Neural-network predictions for real and hypothetical materials

| formula | symmetry | case | functional | remark | result |
|---|---|---|---|---|---|
| Al(001) on CaO(110) (rock salt structure) | - | - | ML-r2SCAN+rVV10 | this method failed a lab check | work of separation 1.7 J/m² |
| C₁₀H₈ClNO | P1̄ | - | ML-r2SCAN+rVV10 | - | bulk modulus 13 GPa |
| Ti₄V₃SbO₁₈ | P1 | vacancy-mediated titanium self-diffusion, ion charge: 3, path: the easiest | ML-r2SCAN on a learned potential's paths | - | migration barrier 2.2 eV |
| ML ZrS₃ supported on VS₂ | - | - | ML-r2SCAN+rVV10 | - | unrelaxed work of separation 0.3 J/m² |
| tetragonal WSi₂ (110) on top of rhombohedral Al₄C₃ (0001) | - | - | ML-r2SCAN+rVV10 with HSE06 band edges | this method failed a lab check | electron barrier 0.8 eV |
| melt-quenched amorphous Sc₀.₂₆Sn₀.₁₁In₀.₁Se₀.₅₃ | - | - | ML-r2SCAN | a learned potential made the glass | static dielectric constant 26 |
| melt-quenched amorphous Ti₀.₆₅Sc₀.₂₇Lu₀.₀₈O₁.₈₂ | - | - | ML-r2SCAN with HSE06's shift | a learned potential made the glass; this method failed a lab check | predicted Tauc gap 4.2 eV |
| Rb₅Re(CN)₆ | C2/c | (021)-oriented surface | ML-r2SCAN+rVV10 | - | ionization energy 4.1 eV |
| BaCa₃F₈ | Pm3̄m | - | ML-r2SCAN | without LO-TO splitting | highest zone-center phonon 382 cm⁻¹ |
| Sr₃VO₅ | P42₁2 | vanadium antisite on the strontium site | ML-r2SCAN with HSE06 band edges | further charges may be stable | transition level above valence band (0/-1) 2.6 eV |
| Sr₆ZrO₈ | Fm3̄m | Li_{Sr} center | ML-r2SCAN with HSE06 band edges | further charges may be stable | transition level above valence band (0/-1) 1.1 eV |
| Y₃PS₆ | Cmc2₁ | - | ML-r2SCAN | - | hole mass 1.3 m_e |
| Ni (001) bonded to CaTiO₃ (001) | - | - | ML-r2SCAN+rVV10 with HSE06 band edges | - | electron barrier 0.3 eV |
| Pt₃Sn (111) bonded to Sr₂TiO₄ (001) | - | - | ML-r2SCAN+rVV10 | this method failed a lab check | work of separation 1.1 J/m² |
| Ti₃Cr₈Mn | P3m1 | - | ML-r2SCAN | - | plasma frequency 2.8 eV |
| Ba₃Sr₃Ca₂Te₅As₂ | P1̄ | - | ML-r2SCAN+rVV10 | - | shear modulus 21 GPa |
| MgTiIr2 | Fm-3m | - | ML-r2SCAN | without LO-TO splitting | highest zone-center phonon 336 cm⁻¹ |
| Mg3Be on amorphous HfSiO4 | - | - | ML-r2SCAN | a learned potential made the glass | unrelaxed work of separation 1.5 J/m² |
| BaBe3O4 | P-62c | - | ML-HSE06 with spin-orbit coupling where it matters, averaged at 300 K, over all directions | - | mean hole mass in HSE06 1.9 mₑ |
| interface of AgNbO₃ with SrHfₓTi₁₋ₓO₃ (x = 0.5), coherently strained to (001)-oriented SrSn₀.₇₅Ti₀.₂₅O₃ | - | - | an ML model of a dielectric-dependent hybrid + SOC | this method failed a lab check | hole barrier from the first layer into the second 0.9 eV |
| ML BiOI supported on Os (0001) | - | - | ML-r2SCAN+rVV10 | - | unrelaxed work of separation 0.7 J/m² |
| CaYSi₃ | Cmmm | (131)-oriented surface | ML-r2SCAN | - | adsorption energy of F by r2SCAN -2.3 eV |
| Cd3Se2S | Immm | - | ML-HSE06 | - | electronic permittivity 8 |
| U₂In₈Fe₃Rh | P1̄ | - | ML-r2SCAN | - | formation energy -0.1 eV per atom |